Estimates for ideal, clean interfaces

La (001)/CaMoO<sub>4</sub> (112) interface / ML-predicted r2SCAN+rVV10 (remark: this method failed a lab check: a work of adhesion's change between two substrates) / ideal work of separation (W<sub>sep</sub>) 1.7 J/m^2
kesterite-type Cu<sub>2</sub>ZnSnS<sub>4</sub> (100)/tetragonal CuAlS<sub>2</sub> (110) interface / ML-predicted r2SCAN+rVV10 / separation work 0.57 J/m^2
A15 Nb<sub>3</sub>Te (100)/cubic CaO (100) interface / ML-predicted r2SCAN+rVV10 (remark: this method failed a lab check: work of separation) / separation work 1.22 J/m^2
NaCl-type TbTe (100)/tetragonal GeO<sub>2</sub> (100) interface / ML-predicted r2SCAN+rVV10 (remark: this method failed a lab check: work of separation) / separation work 1.78 J/m^2
cubic HfRu (100)/cubic CdTe (100) interface / ML-predicted r2SCAN+rVV10 (remark: this method failed a lab check: work of separation) / separation work 2.45 J/m^2
Fd-3m PrMg2(111) on I4/mmm Ca4P2O(001) / ML-predicted r2SCAN+rVV10 (remark: this method failed a lab check: work of separation) / separation work 1.07 J/m^2
P63/mmc Tl(0001) on Fm-3m InTe(100) / ML-predicted r2SCAN+rVV10 / separation work 0.69 J/m^2
tetragonal CoPt (001)/hexagonal NbSi<sub>2</sub> (10-10) interface / ML-predicted r2SCAN+rVV10 / separation work 4.58 J/m^2